Estimates, from a fitted model

Columns: ML-estimated volume per atom [Å³]; ML-estimated Debye temperature [kelvin]; ML-estimated melting temperature [K]; ML-estimated bulk modulus B [GPa]; ML-estimated formation energy [eV/atom]
C5H10I4Se2 | 17.2, 145, 377, 8.9, 0.00
Ag2Ni4S3 | 14.6, 264, 1141, 101, -0.32
RbO6CF15 | 15.0, 172, 198, 8.0, -0.57
WTi4NdNa3O13 | 11.5, 533, 1647, 152, -2.99
Cs2AgVO4 | 21, 187, 1096, 34.1, -1.96
Hg2NaBO3F2 | 13.6, 214, 852, 59, -1.75
MgSnB2S6 | 18.9, 336, 1073, 48.5, -0.75
Ni3Nb2MgO9 (P-3c1, No. 165) | 10.5, 539, 1924, 173, -2.29
VNi2HO5 | 10.3, 499, 1396, 106, -1.69
HfSe3O8 | 14.7, 266, 949, 32.8, -1.62
Ba3CePC3O13 | 14.3, 364, 1441, 67, -2.76
W3Ca2Li2O12 | 12.7, 344, 1278, 68, -2.60
Ti4Ru2C | 13.8, 443, 1959, 213, -0.65
VCeFO4 (Pnma, No. 62) | 14.3, 376, 1354, 73, -3.16
AlCu2Si | 13.4, 374, 1045, 120, -0.10
BeBaSe2O6 | 15.3, 295, 1122, 39.3, -2.00
CoNa5H5N2O2 | 12.2, 349, 691, 25.6, -0.81
H12F5Cl2O | 11.0, 232, 217, 10.2, -1.12
CdPtCl4 | 25, 151, 681, 22.3, -0.90
Mo4Dy2O11 | 12.2, 460, 1829, 160, -2.64
VMnCa2O6 (P21/c, No. 14) | 11.7, 525, 1703, 128, -2.83
Au2AlPr | 21, 168, 1516, 95, -0.77
Na2Er2SnF10 | 13.6, 313, 1010, 62, -3.55
In2TcHo | 21, 235, 1526, 100, -0.35
Pr0.2La0.8CrO3 | 11.9, 524, 2539, 183, -3.16
Gd3Na3Si2O10 | 13.1, 436, 1780, 99, -3.22
Li4Sr3As3ClO12 | 13.8, 406, 1482, 67, -2.43
LaFeSi2O7 | 12.0, 501, 1632, 121, -3.02
Ni3Fe4GdO12 | 10.0, 551, 1700, 203, -1.79
RuTlAlO4 | 15.1, 295, 1386, 62, -1.86
AlMn3N | 11.6, 486, 1516, 131, -0.50
SnCdRb2 (P63/mmc, No. 194) | 42, 135, 779, 14.7, -0.26